All results below come from a machine-learned surrogate that estimates what the named method would give; none is a calculation or measurement. Some random noise has been added.

The ML-hybrid DFT (HSE06) data give the complex binding energy (> 0 is attractive) for neutral defects for interstitial Au next to interstitial Ti in h-BN (P63/mmc) as 2.7 eV.
With the ML-r2SCAN+rVV10 functional, the work of separation for the Sn(100)/rock salt-type VC(110) junction incorporating magnesium at 0.94 monolayer coverage (remark: this method has passed no lab check, and failed one on pairs that react) works out to about 1.70 J/m².
Density functional theory with ML-hybrid DFT (HSE06) puts the association energy for neutral defects (energy cost of separating the pair) for a Se atom occupying an O lattice site next to a Zr atom occupying a Sr lattice site (SeO–ZrSr) in tetragonal O3SrTi (I4/mcm) at about 0.95 eV.
For the NiAl(110)/HfO2(111) (baddeleyite type) interface after the addition of 4.8e14 zirconium atoms per square centimetre (remark: not checked against measurements), ML-DFT (r2SCAN) gives the interfacial work of separation as 1.32 J/m².
The short answer is that the ML-DFT (r2SCAN) bulk-to-interface transfer energy (dopant energy at the best interface site minus that in the semiconductor) for a single palladium interstitial at the SiGe(100) face beneath a layer of ScTaO4 (remark: an idealized interface; a learned potential made the glass) is -1.59 eV.
For reference, the ML-hybrid DFT (HSE06) pairwise binding energy for the defect formed when the W monovacancy captures one tungsten atom adsorbed on the sheet in single-layer WSe2 (remark: all defects neutral) is 5.95 eV.
For the binding energy (positive if they attract) (between neutral defects) for As on Se's site next to Ti on W's site in 2H-WSe2 (P63/mmc), the ML-hybrid DFT (HSE06) value is about 0.4 eV.
Going by ML-hybrid DFT (HSE06), the binding energy Eb (energy released on pairing) for neutral defects for a vacant As site adjacent to an Ag-for-Ga substitution in CuAu-I ordered In₀.₅Ga₀.₅As (P4̄m2, tetragonal, compositionally ordered alloy) should be about 1.4 eV.
